ML estimates for materials that may not exist (not calculations):

According to ML-DFT-HSE06, Ir8SnGe2 (space group No. 115) has an estimated band gap of 0.00 eV.